crystal & space group & method & static k value \\
\hline
Al₃CuO₆ & P-1, No. 2 & ML-DFT (r2SCAN) & 11 \\